Estimated by a model fitted to DFT

baddeleyite-type hafnium(IV) oxide, nearest-neighbor Cu_i–Cd_Hf pair by estimated HSE06 (remark: shallow levels aren't counted) => ε(−1/−3) − E_v 5.25 eV
α-aluminum(III) oxide in R-3c, rhombohedral, nearest-neighbor Ti_Al–Re_Al pair by surrogate HSE06 (remark: shallow levels aren't counted) => ε(0/−1) − E_v 5.95 eV